# Approximate values from a learned model

ScAl2 (111) (No. 227) by ML-DFT-r2SCAN => γ_surf 1.46 J/m^2